# Estimates from a network trained on simulations for possibly hypothetical materials (not first-principles results)

Ba₂HfO₄ (P4₂/ncm) / ML-HSE06 / ε_inf: 3.88
K3IO5 (C2) / ML-HSE06 / ε_inf: 2.53
C₁₂H₁₀AgN₅O₃ (P1̄) / ML-HSE06 / ε_inf: 3.06
Br₆Na₂Tc (Fm3̄m) / ML-HSE06 / ε_inf: 3.88